Compound  Space group  Theory  Distance to the next conduction band of its spin [eV]
RbCr(CO3)2  P-1  ML-r²SCAN+U  0.15
Fe₃Hf₂O₈  P2₁/c, #14  ML-r²SCAN+U  0.01
NiHPO₄  R3̄, #148  ML-r2SCAN meta-GGA  0.00
Ag₂CeAsF₈  I4̄, #82  ML-r²SCAN+U  0.42
BaPr2NiO5  Immm  ML-r²SCAN+U  0.76
K₃Sr₂NpSe₆  C2/m, #12  ML-r²SCAN+rVV10  0.04
Na₂CoAlSi₄O₁₂  P2/c, #13  ML-r²SCAN+U  0.01
Tl4BaMn3F12  Im-3m  ML-r²SCAN+U  0.80
SrCo(MnO4)2  Pmmn  ML-r²SCAN+U  0.03
MnCr₂Sb₂(PO₄)₆  R3̄, #148  ML-r²SCAN+U  0.05
Ag₂PuO₄  Pnma, #62  ML-r2SCAN meta-GGA  0.01
Fr₂KMn₂F₇  I4/mmm, #139  ML-r²SCAN+U  0.98